Estimates for ideal, clean interfaces

Fm-3m Co2MnSi(110) on Fm-3m Rb2Se(110) by ML-predicted r²SCAN+rVV10 (remark: this method failed a lab check: work of separation) → work of separation per unit area 0.99 J/m2
Ti₃InN (100) on TaN (10-10) [P-62m] by ML-predicted r²SCAN+rVV10 → work of separation per unit area 4.13 J/m2
Bi₂O₂Te (101) on Bi₄O₇ (100) by ML-predicted r²SCAN+rVV10 → work of separation per unit area 0.98 J/m2
Sc (0001) in contact with BeO (10−10) by ML-predicted r²SCAN+rVV10 (remark: this method failed a lab check: a work of adhesion's change between two substrates) → interface separation energy 1.01 J/m2
R-3m PtCoO2(11-20) on P-3m1 Ag2F(01-11) by ML-predicted r²SCAN+rVV10 → work of separation per unit area 1.95 J/m2
Nb₆C₅ (11-1) on Ti₅Al₂C₃ (0001) by ML-predicted r²SCAN+rVV10 → work of separation per unit area 3.96 J/m2
VRh₃ (100) on Rb₃AuO (100) by ML-predicted r²SCAN+rVV10 (remark: this method failed a lab check: work of separation) → work of separation per unit area 1.22 J/m2
Pd₂Si (0001) on Hf (10-11) by ML-predicted r²SCAN+rVV10 → work of separation per unit area 4.08 J/m2
TaC (100) on Cu₁₅Si₄ (100) by ML-predicted r²SCAN+rVV10 → work of separation per unit area 2.36 J/m2
PdSe₂ (001) on AgAlO₂ (10-10) by ML-predicted r²SCAN+rVV10 → work of separation per unit area 0.42 J/m2
Fe (110) on ZnCl₂ (100) by ML-predicted r²SCAN+rVV10 (remark: this method failed a lab check: work of separation) → work of separation per unit area 1.07 J/m2
cubic CdS (110) on ZnTiO₃ (10-14) by ML-predicted r²SCAN+rVV10 → work of separation per unit area 0.69 J/m2
Pb (001) in contact with Nb-terminated NbB₂ (0001) by ML-predicted r²SCAN+rVV10 (remark: this method has passed no lab check, and failed one on pairs that react) → interface separation energy 2.63 J/m2
Mo₂GaC (10-12) on W₂C (101) by ML-predicted r²SCAN+rVV10 → work of separation per unit area 4.77 J/m2
C2/m SrBi2O4(100) on I-42d CuInSe2(101) by ML-predicted r²SCAN+rVV10 → work of separation per unit area 0.33 J/m2
IrGe (001) on Os (10-10) by ML-predicted r²SCAN+rVV10 → work of separation per unit area 4.03 J/m2